Surrogate-model predictions

{"formula": "Th3N4 (0001) [R-3m]/La2O3 (0001) [P-3m1] junction", "xc": "estimated r²SCAN+rVV10", "interfacial work of separation [J/m^2]": 2.23}
{"formula": "TbAs (100) [Fm-3m]/Hf (10-11) [P63/mmc] junction", "xc": "estimated r²SCAN+rVV10", "interfacial work of separation [J/m^2]": 2.5}
{"formula": "Ti2O3 (11-20) [R-3c]/Ti2O (10-10) [P-3m1] junction", "xc": "estimated r²SCAN+rVV10", "interfacial work of separation [J/m^2]": 3.51}
{"formula": "Pm-3m CoAl(100) on Fm-3m ThSe(100)", "xc": "estimated r²SCAN+rVV10", "interfacial work of separation [J/m^2]": 3.54}
{"formula": "Fm-3m DyH2(111) on P63/mmc Ti(0001)", "xc": "estimated r²SCAN+rVV10", "interfacial work of separation [J/m^2]": 2.5}
{"formula": "TlF (100) [Pbcm]/AlGaN2 (100) [Pmc21] [wurtzite (11-20)] junction", "xc": "estimated r²SCAN+rVV10", "interfacial work of separation [J/m^2]": 0.58}
{"formula": "LiPd (0001) [P-6m2]/La10Si8O3 (10-10) [P6/mmm] junction", "xc": "estimated r²SCAN+rVV10", "interfacial work of separation [J/m^2]": 2.77}
{"formula": "BeF2 (01-11) [P3121]/BP (110) [F-43m] junction", "xc": "estimated r²SCAN+rVV10", "interfacial work of separation [J/m^2]": 0.65}